Estimated by a model fitted to DFT

α-Al2O3 (R-3c), C_O-K_i pair by ML-HSE06 (remark: shallow levels aren't counted) => ε(0/-1) referenced to the valence band edge 4.68 eV